Machine-learning estimates, not calculations

Task: estimate the estimated r2SCAN+rVV10 result for P-6m2 ZrTe(10-11) on P4/mbm YB4(100).
Answer: ideal work of separation 2.47 J/m^2

Task: estimate the estimated r2SCAN+rVV10 result for tetragonal Ta₃B₂(110)/tetragonal SrHBr(001) (remark: this method failed a lab check: work of separation).
Answer: ideal work of separation 0.59 J/m^2

Task: estimate the estimated r2SCAN+rVV10 result for P21/m ZrSe3(001) on R-3m GeSb2Te4(0001).
Answer: ideal work of separation 0.31 J/m^2

Q: What does estimated r2SCAN+rVV10 give for tetragonal Nb₅Ge₃(211)/rhombohedral NaLuS₂(0001) (remark: this method failed a lab check: work of separation)?
A: The ideal work of separation is 0.86 J/m^2.

Task: estimate the estimated r2SCAN+rVV10 result for the Sr(111)–TaC(110) interface (remark: this method has passed no lab check, and failed one on pairs that react).
Answer: ideal work of separation 2.77 J/m^2

Task: estimate the estimated r2SCAN+rVV10 result for Nb(110) on N-ended MoN(11−20) (δ-MoN structure) (remark: this method has passed no lab check, and failed one on pairs that react).
Answer: ideal work of separation 3.98 J/m^2

Task: estimate the estimated r2SCAN+rVV10 result for rhombohedral BaTiF₆(10-10)/rock-salt KI(110).
Answer: ideal work of separation 0.37 J/m^2

Q: What does estimated r2SCAN+rVV10 give for tetragonal BaZrN₂(001)/cubic PbSe(110)?
A: The ideal work of separation is 0.69 J/m^2.

Task: estimate the estimated r2SCAN+rVV10 result for Fm-3m Pd(111) on R-3m BaSiF6(11-20) (remark: this method failed a lab check: work of separation).
Answer: ideal work of separation 0.42 J/m^2

Q: What does estimated r2SCAN+rVV10 give for tetragonal Zr₂Ni(101)/hexagonal MoC(10-10)?
A: The ideal work of separation is 4.77 J/m^2.

Task: estimate the estimated r2SCAN+rVV10 result for the Nb(110)–La₂SiO₅(−101) interface (remark: this method failed a lab check: a work of adhesion's change between two substrates).
Answer: ideal work of separation 1.42 J/m^2

Task: estimate the estimated r2SCAN+rVV10 result for hexagonal AlN(0001)B/rhombohedral B₆P(0001).
Answer: ideal work of separation 5.17 J/m^2

Task: estimate the estimated r2SCAN+rVV10 result for the Zn(0001)–corundum-structured In₂O₃(11−20) interface (remark: this method failed a lab check: a work of adhesion's change between two substrates).
Answer: ideal work of separation 0.93 J/m^2

Task: estimate the estimated r2SCAN+rVV10 result for Cmcm SrSn(001) on P-3m1 Zr5Te6(10-11).
Answer: ideal work of separation 0.75 J/m^2

Task: estimate the estimated r2SCAN+rVV10 result for orthorhombic Hf₃AlN(001)/tetragonal MoO₂(100).
Answer: ideal work of separation 3.06 J/m^2

Task: estimate the estimated r2SCAN+rVV10 result for tetragonal Sn(100)/cubic PbTe(100) (remark: this method failed a lab check: work of separation).
Answer: ideal work of separation 0.56 J/m^2